Estimates from a network trained on simulations (not first-principles results)

According to ML-hybrid DFT (HSE06), KTmZn₃Te₂S₃ in R-3m, no. 166 has an ε_inf of 5.53.
According to ML-DFT (r2SCAN), a CuAu₅(001) slab in C2/m, no. 12 has an E_vac − E_F of 5.03 eV.